Crystal, Theory, Result
Hg0.5Mg0.5S0.8125Se0.1875/Hg0.1875Mg0.8125Se on Hg0.1875Mg0.8125Se(110), ML-HSE06+SOC, predicted energy gap of Hg0.1875Mg0.8125Se 2.41 eV
Al0.625Ga0.375As0.8125Sb0.1875/Ge heterojunction grown on Ge(001), ML-HSE06+SOC, predicted energy gap of Ge 0.73 eV
ZnxMg1−xSe (x = 0.9375)/GaAs1−xSbx (x = 0.0625) heterojunction grown on GaAs(001), ML-HSE06+SOC, predicted energy gap of GaAs0.9375Sb0.0625 1.16 eV
InxAl1−xAs (x = 0.9375)/In0.3125Al0.625Ga0.0625Sb heterojunction grown on InP(001), ML-HSE06+SOC, predicted energy gap of In0.3125Al0.625Ga0.0625Sb 0.82 eV